Estimated by a model fitted to DFT

When Si interstitial migration in bixbyite In2O3 (doubly positive) is calculated with ML-estimated r2SCAN meta-GGA, the migration barrier is 1.6 eV.
We ran ML-r2SCAN meta-GGA on W interstitial migration in 3C-SiC (doubly positive) and found that its migration barrier is 1.99 eV.
We ran estimated r2SCAN meta-GGA on Sn interstitial migration in zincblende ZnS (net charge +4) and found that its migration barrier is 1.74 eV.
We ran surrogate HSE06 hybrid DFT on Si interstitial migration in zincblende AlAs (singly positive) and found that its migration barrier is 1.05 eV.